Surrogate-model predictions

compound, space group, case, functional, result
bulk 2H-WSe2, -, Nb interstitial with charge 0, ML-HSE06, migration barrier 1.5 eV
AlN, P63mc, "Hf migration by the interstitial mechanism, wurtzite, charge +2", estimated HSE06, migration barrier 1.91 eV
YF3, Pnma, "migration of interstitial Sb, orthorhombic, charge +3", ML-predicted r2SCAN, migration energy 1.54 eV
rhombohedral YOF, -, +2 state of diffusing Ti interstitials, ML-predicted r2SCAN, migration barrier 1.93 eV
InP, F-43m, "Pt_i with charge 0, zinc-blende", estimated HSE06, migration barrier 0.74 eV
BeO, -, "vacancy-assisted N on O sites (with V_O) in the +3 charge state, wurtzite", estimated r2SCAN, migration barrier 2.37 eV
GaSb, F-43m, "vanadium migration by the interstitial mechanism, zinc-blende, charge +2", estimated DFT-HSE06, migration barrier 1.27 eV
tetragonal ZrO₂, -, "vanadium diffusing interstitially, 3+ charge state", ML-predicted HSE06, migration barrier 2.14 eV